Output of a DFT surrogate (not calculations)

Calculations on La7Co3Sn3Pd (I4/mmm) with ML-r²SCAN yield a plasma frequency of 2.23 eV. With ML-r²SCAN, we obtain for the (010) surface plane of Sr₃NiIrO₆ (C2/c) (from the bulk band edges) an ionization energy of 2.39 eV. Calculations on amorphous Fe57Ti30B13 with ML-r²SCAN (remark: a learned potential made the glass) yield a formation energy of -0.04 eV/atom. With ML-r²SCAN, we obtain for HfGa₅Ag₃Ir₄ (I4/m) a formation energy of -0.35 eV/atom. Calculations on amorphous lanthanum aluminum oxynitride (La₀.₇₇Al₀.₂₃O₀.₆N₀.₆) with ML-r²SCAN (remark: a learned potential made the glass) yield a static dielectric constant of 26.7. With ML-r²SCAN+rVV10, we obtain for the Nb₂AgS₄ homobilayer (remark: this method failed a lab check) a work of separation of 0.406 J/m². With ML-r²SCAN+D3, we obtain for a-As–Sb–Te (8 at.% As, 19 at.% Sb and 73 at.% Te) (remark: a learned potential made the glass) a formation energy of 0.06 eV/atom. With ML-r²SCAN, we obtain for Rb₃Li₂F₅ (I4/mmm) a bulk modulus of 36.0 GPa. Calculations on a crystalline ScTa electrode on ZrO₂, with 7 O/nm² at the interface with ML-r²SCAN (remark: a learned potential made the glass; this method failed a lab check) yield an effective work function of 3.50 eV. With ML-r²SCAN, we obtain for the TaMoN/AlGaAs₂(001) interface an interface energy of 0.37 J/m². With ML-r²SCAN, we obtain for Al₂Ir₅Pt₂N₄ (P-1) a formation energy of -0.23 eV/atom. Calculations on amorphous hafnium silicon oxynitride (Hf₀.₉₄Si₀.₀₆O₀.₈₉₈N₀.₇₃₅) with ML-r²SCAN (remark: a learned potential made the glass) yield a static dielectric constant of 23.4. With ML-r²SCAN+rVV10 with HSE06 band edges, we obtain for Ba₂SnO₄(001)/BaSnO₃(110) a valence offset (film less substrate) of 1.74 eV. With ML-r²SCAN with HSE06 band edges, we obtain for the Ag_Si defect in Ag₂SiSe₃ (Cc) (remark: further charges may be stable) a transition level above valence band (0/-1) of 0.55 eV. Calculations on Te₆O₁₁Br₂ (Cmcm) with ML-r²SCAN+rVV10 yield a formation energy of -1.08 eV/atom. With ML-r²SCAN with HSE06 band edges, we obtain for the Be_B defect in β-calcium tetraborate (in the growth that favours it most) (remark: further charges may be stable) a formation energy with Fermi level in mid gap of -1.10 eV. Calculations on the KTa₀.₅Nb₀.₅O₃–PbTiO₃ heterointerface, strained to KSbO₃ (001) with an ML model of a dielectric-dependent hybrid + SOC (remark: this method failed a lab check) yield an electron barrier from the first layer into the second of 0.22 eV. Calculations on a-Ge–Te–S (23 at.% Ge, 23 at.% Te and 54 at.% S) with ML-r²SCAN+rVV10 (remark: a learned potential made the glass) yield a density of 3.49 g/cm³. With ML-r²SCAN, we obtain for La3Ag4Al2 (R3m) a mean linear thermal expansion at 300 K of 14.7 ppm/K. Calculations on In₂GeSe₂ (P2₁/m) with ML-r²SCAN, from the Fermi surface yield a mean plasma frequency of 1.25 eV. Calculations on NiMn₃O₄ (C2/m) with ML-r²SCAN yield an estimated band gap of 1.04 eV. With ML-HSE06 + SOC, we obtain for the Mg₀.₁₂₅Zn₀.₈₇₅O–GaN heterointerface, strained to Al₀.₃₁₂₅Ga₀.₆₈₇₅N (0001) (remark: this method failed a lab check) a hole barrier from the first layer into the second of 0.00 eV. Calculations on Ba2Sr3La5Al5O20 (P-1) with ML-r²SCAN yield a hole mass of 4.8 m_e. Calculations on AlNbMoO₇ (P1) with ML-HSE06 yield an estimated band gap of 3.57 eV.